Surrogate-model predictions

* PbSe(100) [Fm-3m] with a Pt2Ge(10-10) [P-62m] overlayer: surrogate r²SCAN+rVV10 (remark: this method failed a lab check: work of separation) work of separation per unit area 1.2 J/m²
* I41md NbP(001) on P-3m1 La2O3(0001): surrogate r²SCAN+rVV10 (remark: this method failed a lab check: work of separation) work of separation per unit area 2.2 J/m²
* Cu2CdSnS4(001) [I-42m] with a Hf(0001) [P63/mmc] overlayer: surrogate r²SCAN+rVV10 (remark: this method failed a lab check: work of separation) work of separation per unit area 3.1 J/m²
* ThNiSn(110) [F-43m] with a NdCd(111) [Pm-3m] overlayer: surrogate r²SCAN+rVV10 (remark: this method failed a lab check: work of separation) work of separation per unit area 2.1 J/m²
* K2SnCl6(100) [Fm-3m] with a Cr2AlC(0001) [P63/mmc] overlayer: surrogate r²SCAN+rVV10 (remark: this method failed a lab check: work of separation) work of separation per unit area 0.6 J/m²
* BaWO4(112) [I41/a] with a NaInSe2(01-12) [R-3m] overlayer: surrogate r²SCAN+rVV10 work of separation per unit area 0.4 J/m²
* ZrO2(110) [Fm-3m] with a C(0001) [P63/mmc] overlayer: surrogate r²SCAN+rVV10 (remark: this method failed a lab check: work of separation) work of separation per unit area 0.4 J/m²
* InTaO4(110) [P2/c] with a CaPtO3(110) [Cmcm] overlayer: surrogate r²SCAN+rVV10 work of separation per unit area 2.8 J/m²